Machine-learning estimates, not calculations

With ML-estimated r2SCAN+rVV10, we obtain for cubic lanthanum monosulfide (100) on a rhombohedral sodium bifluoride (011̄2) substrate (remark: this method failed a lab check: work of separation) a work of interfacial separation of 0.57 J/m².
Calculations on rutile-type silica (110) covered by hafnium (0001) with ML-estimated r2SCAN+rVV10 (remark: this method failed a lab check: a work of adhesion's change between two substrates) yield a work of separation (WoS) of 2.15 J/m².
Calculations on I4/mmm In(101) on Pm-3m MgPd(110) with ML-estimated r2SCAN+rVV10 yield a work of interfacial separation of 1.83 J/m².
With ML-estimated r2SCAN+rVV10, we obtain for Pm-3m Sc3InN(110) on P63/mmc BN(0001) (remark: this method failed a lab check: work of separation) a work of interfacial separation of 0.55 J/m².
With ML-estimated r2SCAN+rVV10, we obtain for I4/mcm W5Si3(100) on Fd-3m YNi2(100) a work of interfacial separation of 3.3 J/m².
With ML-estimated r2SCAN+rVV10, we obtain for tetragonal tantalum dioxide (110) on a titanium disilicide (001) (Fddd) substrate a work of interfacial separation of 2.03 J/m².
Calculations on ceria (111) covered by aluminum (001) with ML-estimated r2SCAN+rVV10 (remark: this method failed a lab check: a work of adhesion's change between two substrates) yield a work of separation (WoS) of 1.82 J/m².
With ML-estimated r2SCAN+rVV10, we obtain for P42/n Nb3Si(100) on I4/mmm MoSi2(001) a work of interfacial separation of 3.72 J/m².